Machine-learning estimates, not calculations

surrogate r²SCAN+rVV10 predicts that P63/mmc Cr2AlC(0001) on R-3 CaPdF6(01-12) (remark: this method failed a lab check: work of separation) has a work of separation of 5.6 J/m².
surrogate r²SCAN+rVV10 gives Fm-3m barium fluoride (111) with a P-3m1 zirconium disulfide (0001) overlayer a work of separation of 0.3 J/m².